# Values estimated by a neural network for real and hypothetical materials

We ran ML-r²SCAN+rVV10 on a-(La2O3)0.739(ZrO2)0.191(HfO2)0.07 (remark: a learned potential made the glass) and found that its ΔE_f is -3.7 eV/atom.

When Al1 Ir3 Zr2 (space group P63/mmc) is calculated with ML-r2SCAN, the bare plasma frequency ω_pl is 3.5 eV.

We ran ML-r²SCAN+rVV10 with HSE06 band edges on NbAs2(10-1)/hexagonal CuAlO2(10-10) (remark: this method failed a lab check) and found that its electron injection barrier is 2.0 eV.

When Ba8PdPtAg2 (space group P2/m) is calculated with ML-r2SCAN, the bare plasma frequency ω_pl is 1.9 eV.